1. Tm2ZnSi2Te (P-1): ML-r²SCAN volume-normalised absorption cross-section of a small spherical particle in water over 700–1350 nm 5.63 μm²/μm³
2. Ni14SrZn (P-6m2, No. 187): ML-r²SCAN volume-normalised absorption cross-section of a small spherical particle in water over 700–1350 nm 4.15 μm²/μm³
3. Mg2Cu2In (P4/mbm, No. 127): ML-r²SCAN volume-normalised absorption cross-section of a small spherical particle in water over 700–1350 nm 1.88 μm²/μm³
4. Cu2ZnAl2 (Cm, No. 8): ML-r²SCAN volume-normalised absorption cross-section of a small spherical particle in water over 700–1350 nm 3.60 μm²/μm³
5. SrPt2CuGe2 (P-3m1, No. 164): ML-r²SCAN volume-normalised absorption cross-section of a small spherical particle in water over 700–1350 nm 3.97 μm²/μm³
6. Y2RhIrZn4 (Amm2, No. 38): ML-r²SCAN volume-normalised absorption cross-section of a small spherical particle in water over 700–1350 nm 5.25 μm²/μm³
7. Ni2AuZn8 (C2/m, No. 12): ML-r²SCAN volume-normalised absorption cross-section of a small spherical particle in water over 700–1350 nm 4.15 μm²/μm³
8. Sr2ZrTiNi2N2 (Cc, No. 9): ML-r²SCAN volume-normalised absorption cross-section of a small spherical particle in water over 700–1350 nm 7.56 μm²/μm³